Within ML-r2SCAN, SbAg4Ga3 (C2/m) is found to have a bare plasma frequency ωpl of 6.07 eV.

Within ML-r2SCAN, Y3Bi2Te (Immm) is found to have a r2SCAN plasma frequency of 3.78 eV.

SrMgAu2Ge (Imm2) was studied in ML-r2SCAN, where its bare plasma frequency ωpl equals 4.65 eV.

Y3Ti2Pd3Ga (Amm2) was studied in ML-r2SCAN, where its bare plasma frequency ωpl equals 2.30 eV.

Within ML-r2SCAN, W3ZnS (Pm-3m) is found to have a bare plasma frequency ωpl of 4.43 eV.

GeSbSe4 (C2/m) was studied in ML-r²SCAN+rVV10, where its bare plasma frequency ωpl equals 3.07 eV.

BaSrGaGe (Cm) was studied in ML-r2SCAN, where its bare plasma frequency ωpl equals 1.82 eV.

Zr3BeB5 (Cmcm) was studied in ML-r2SCAN, where its bare plasma frequency ωpl equals 4.33 eV.

NaHo3Al4Fe7Rh (P4mm) was studied in ML-r2SCAN, where its bare plasma frequency ωpl equals 2.58 eV.

Nb3MoCo2 (Fmm2) was studied in ML-r2SCAN, where its bare plasma frequency ωpl equals 3.25 eV.

Ca2Si16Zn (R3m) was studied in ML-r2SCAN, where its bare plasma frequency ωpl equals 2.04 eV.

Within ML-r2SCAN, BaSrZn2Sn2Pd2 (Amm2) is found to have a bare plasma frequency ωpl of 3.63 eV.

VCrCo6 (P-6m2) was studied in ML-r2SCAN, where its bare plasma frequency ωpl equals 3.26 eV.

Within ML-r2SCAN, MgFe3C (Pm-3m) is found to have a bare plasma frequency ωpl of 2.40 eV.

Within ML-r2SCAN, HfTa2Al2 (R-3m) is found to have a bare plasma frequency ωpl of 3.84 eV.

Within ML-r²SCAN+rVV10, HfNi3 (C2/m) is found to have a bare plasma frequency ωpl of 2.74 eV.

Within ML-r2SCAN, Ni3Ir (Pmm2) is found to have a bare plasma frequency ωpl of 5.09 eV.

YCo4As2 (P4_2/mnm) was studied in ML-r2SCAN, where its bare plasma frequency ωpl equals 2.73 eV.

Sr2Ca4Mn3Ir3 (R3m) was studied in ML-r2SCAN, where its bare plasma frequency ωpl equals 2.05 eV.

Within ML-r2SCAN, La2SnSb (P21/m) is found to have a bare plasma frequency ωpl of 2.47 eV.

Ni3As2 (C2/m) was studied in ML-r2SCAN, where its bare plasma frequency ωpl equals 4.19 eV.

CaCu3H (Pm-3m) was studied in ML-r²SCAN, from the Fermi surface, where its average plasma frequency equals 6.16 eV.

Within ML-r2SCAN, ScBe2CrCo4Ni2Pt2 (P4_2/nnm) is found to have a bare plasma frequency ωpl of 3.17 eV.

Within ML-r2SCAN, MgCo2Al (P4/mmm) is found to have a bare plasma frequency ωpl of 3.73 eV.